Approximate values: calculated results with some random noise added.

For reference, the approximate r2SCAN segregation energy from bulk Si for Br in an interfacial interstitial site of the Si₀.₇₅Ge₀.₂₅/Si(001) heterostructure (areal density 1.69 × 10¹⁴ cm⁻²) (remark: the alloy is an ordered stand-in) is -0.1 eV.
Estimated energy of segregation from the bulk for Sb substituting for Si in the amorphous Ti₀.₅₀(Si,Ge)0.50 film of a contact to Si₀.₅Ge₀.₅ (sample 2, site 3, 7 Ti and 2 Si neighbors) (approximate HSE06 + SOC): about -0.70 eV.
The predicted metastable ε(+/0) − Ev for the fluorine–titanium complex (Fᵢ–Ti_Si) in 4H-silicon carbide, using approximate HSE06, is 2.57 eV.
The upper bound to the energy barrier for 2D migration in the (0 1 0) plane that approximate r2SCAN assigns to C migration by the interstitial mechanism in HfO2 (Pca21, polar orthorhombic, charge +4) is 1.53 eV.
Result for the vacancy–carbon complex (Va_O–C_O) in bixbyite indium(III) oxide, approximate r2SCAN level, metastable ε(3+/2+) − Ev: about 1.20 eV.
The approximate r²SCAN+rVV10 with HSE06 band edges number for the valence band offset (BaHBr relative to BP) of P4/nmm BaHBr(001) on F-43m BP(100) is -0.64 eV.
The approximate PBE0 ε(2+/+) − Ev for the copper–tin complex (Cuᵢ–Sn_Si) in α-quartz silica (P3₂21, No. 154) is 1.92 eV.
For the P2₁/c NdCuS₂(001)/I4₁/amd LuVO₄(100) heterointerface (remark: 4f levels left out), the approximate r²SCAN+rVV10 with HSE06 band edges conduction band offset (NdCuS₂ relative to LuVO₄) is about 0.9 eV.
Q: What is the approximate r²SCAN+rVV10 work of separation per unit area for Fddd TiSi₂(010) on top of P4₂/nmc ZrO₂(001) (remark: this method failed a lab check: work of separation)? A: about 1.68 J/m^2.
The work of separation per unit area obtained with approximate r²SCAN+rVV10 for I4/mcm Ta2B(101) on Pnma K2SO4(001) (remark: this method failed a lab check: work of separation) is about 0.8 J/m^2.
Question: For the P4₂/mnm TiO₂(110)/P-4m2 InGaSb₂(100) [zincblende (110)] heterointerface, what is the conduction band offset (TiO₂ relative to InGaSb₂) in approximate r²SCAN+rVV10 with HSE06 band edges? Answer: 0.12 eV.
Result for wide model 1 of the a-Ti₀.₅₀Si₀.₅₀/Si interface with As_Si in plane 5 (site 1, 4 Si in the first shell), approximate r²SCAN (VASP, relaxed, k points: 3) level, energy of segregation from the bulk: -0.2 eV.
Our approximate r²SCAN+rVV10 with HSE06 band edges estimate of the valence band offset (Zn₃Mo₂O₉ relative to ZnSe) for the P2₁/m Zn₃Mo₂O₉(001)/F-43m ZnSe(111)A heterointerface is -2.13 eV.
The approximate HSE06 functional places the segregation energy from bulk Si₀.₇₅Ge₀.₂₅ for substitutional Se on Ge or Si sites at the Si₀.₇₅Ge₀.₂₅/Si(001) interface (areal density 1.69 × 10¹⁴ cm⁻²) (remark: the alloy is an ordered stand-in) at about 0.1 eV.
The approximate HSE06 + SOC number for the shift in the Schottky barrier for electrons of the As-doped a-Ni₀.₅₀Si₀.₅₀/Si contact (sample 3, dopant on Si site 1 in the film, coordination 1 Ni + 3 Si) is about -0.2 eV.
What does approximate r2SCAN give for the energy to move the dopant from the silicon interior to the Si₀.₅Ge₀.₅ interior of Na in an interfacial interstitial site of the Si₀.₅Ge₀.₅/Si(001) heterostructure (areal density 1.69 × 10¹⁴ cm⁻²) (remark: the alloy is an ordered stand-in)? about -0.23 eV.
